# Machine-learning estimates for possibly hypothetical materials (not simulated directly)

ZnGaON in Pca21 was studied in ML-r2SCAN meta-GGA, where its refractive index n equals 2.2.
Ba3Ni4In4 in I-43m was studied in ML-r2SCAN meta-GGA, where its R at λ = 633 nm equals 53 %.